Calculated results with some random noise added

polar orthorhombic HfO2, Y-on-Hf substitution with substitutional Ta on the Hf site as its nearest neighbour by approximate HSE06 (remark: some electrons of Ta_Hf–Y_Hf(-6) may be the host's own; Ta_Hf–Y_Hf(-6) may not be converged; some electrons of Ta_Hf(-5) may be the host's own; Ta_Hf(-5) may not be converged) => energy released by the reaction Ta_Hf(-5) + Y_Hf(-1) → Ta_Hf–Y_Hf(-6) -0.27 eV
silicon, substitutional Al on the Si sublattice paired with interstitial Si by approximate HSE06 (remark: Al_Si–Si_i(+1) has rearranged away from the named sites) => binding energy (positive if they attract) (Al_Si(-1) + Si_i(+2) → Al_Si–Si_i(+1)) 1.81 eV
monoclinic ZrO2 [P21/c], nearest-neighbour pair of the N-on-O substitution and Ca on the Zr sublattice by approximate HSE06 (remark: the host may rearrange around Ca_Zr(0); the host may rearrange around N_O(+3)) => binding energy of the pair in charge state +3 2.25 eV
θ-Al2O3, Si_Al-V_Al complex by approximate HSE06 (remark: the host may rearrange around Si_Al–v_Al(-1)) => fixed-charge binding energy (q = -1) 1.42 eV
wurtzite ZnO [P63mc], Si on Zn's site next to a vacancy of Zn by approximate HSE06 => energy lowering upon pairing, Si_Zn(+2) + v_Zn(-1) → Si_Zn–v_Zn(+1) 1.38 eV
β-Si3N4, nearest-neighbor pair of interstitial hydrogen and phosphorus in place of one silicon atom by approximate HSE06 => binding energy of the complex formed via P_Si(-1) + H_i(-1) → P_Si–H_i(-2) 0.75 eV
zinc-blende GaSb, nearest-neighbor pair of a V_Sb vacancy and tellurium replacing an antimony atom by approximate HSE06 (remark: the host may rearrange around Te_Sb–v_Sb(+2); Te_Sb–v_Sb can rearrange into a lower defect; v_Sb can rearrange into a lower defect) => binding energy (attraction positive) for Te_Sb(+1) + v_Sb(+1) → Te_Sb–v_Sb(+2) 0.32 eV
hafnon (HfSiO4), B occupying one Si site paired with La on the Hf sublattice at nearest-neighbour distance by approximate HSE06 => binding energy in the neutral charge state 1.31 eV
alpha-quartz SiO2 [P3221], first-neighbour pair formed by the Hf-on-Si substitution and As on the Si sublattice by approximate HSE06 => energy lowering upon pairing, As_Si(+1) + Hf_Si(0) → As_Si–Hf_Si(+1) 0.1 eV
4H-SiC, interstitial F directly beside Mg substituting for Si by approximate HSE06 => Fermi-level-dependent binding energy at the valence band's top 2.05 eV
quartz-type GeO2, N on O's site next to a vacancy of O by approximate HSE06 (remark: N_O–v_O(0) has rearranged away from the named sites) => energy gain upon N_O(0) + v_O(0) → N_O–v_O(0) 1.23 eV
bulk hexagonal BN, complex of a B atom occupying a N site and Mg in place of one B atom by approximate HSE06 (remark: B_N(+1) may not be converged) => binding energy (positive if they attract) (B_N(+1) + Mg_B(+1) → B_N–Mg_B(+2)) 6.62 eV
wurtzite AlN, complex of B replacing an Al atom and C replacing a N atom by approximate HSE06 => neutral binding energy 0.54 eV
cubic diamond (C), nearest-neighbor pair of N in place of one C atom and an Al_C substitution by approximate HSE06 => defect-pair binding energy for Al_C(-1) + N_C(+1) → Al_C–N_C(0) 3.09 eV
β-Ga2O3, S substituting for O paired with an empty Ga lattice site at nearest-neighbour distance by approximate HSE06 (remark: S_O–v_Ga can rearrange into a lower defect; v_Ga can rearrange into a lower defect) => reaction energy gain for S_O(0) + v_Ga(0) → S_O–v_Ga(0) 3.87 eV
HfZrO4 [Pc], tantalum substituting for hafnium paired with the oxygen vacancy, an ordered alloy by approximate HSE06 (remark: some electrons of Ta_Hf–v_O(-5) may be the host's own; Ta_Hf–v_O(-5) may not be converged; some electrons of Ta_Hf(-3) may be the host's own) => pair binding energy (Ta_Hf(-3) + v_O(-2) → Ta_Hf–v_O(-5)) 0.18 eV
rutile SnO2, nearest-neighbour configuration of N substituting for O and one N atom in place of a host O atom by approximate HSE06 => reaction energy gain for N_O(-1) + N_O(-1) → N_O–N_O(-2) -0.45 eV
zinc-blende GaP, O on the P sublattice immediately neighbouring Te at a site normally held by P by approximate HSE06 => energy released by the reaction O_P(+1) + Te_P(+1) → O_P–Te_P(+2) -0.28 eV
bixbyite In2O3, nearest-neighbour pair of Si at a site normally held by In and a vacant In site by approximate HSE06 => binding energy of the neutral pair 1.76 eV
zinc-blende CdTe [F-43m], nearest-neighbour pair of the Ga-on-Cd substitution and As occupying one Te site by approximate HSE06 => neutral-state association energy 2.48 eV
zinc-blende BAs, first-neighbour pair formed by C substituting for As and As at a site normally held by B by approximate HSE06 (remark: As_B–C_As can rearrange into a lower defect) => binding energy evaluated at the conduction band's bottom 1.29 eV
litharge-type SnO, complex of substitutional fluorine on the oxygen sublattice and sodium substituting for tin by approximate HSE06 => Fermi-level-dependent binding energy at the conduction band's bottom 0.55 eV
zinc-blende GaAs, complex of B replacing a Ga atom and a Ga atom occupying an As site by approximate HSE06 (remark: B_Ga–Ga_As can rearrange into a lower defect) => binding energy associated with B_Ga(0) + Ga_As(+1) → B_Ga–Ga_As(+1) -0.08 eV
crystalline InGaZnO4, with Ga and Zn ordered in rows, Sn_In-V_In complex by approximate HSE06 => pair binding energy (Sn_In(+1) + v_In(-3) → Sn_In–v_In(-2)) 1.38 eV